formula  symmetry  functional  plasma energy ħω_p [eV]
tetragonal Co9TeV2  P4/mmm  ML-r2SCAN  2.91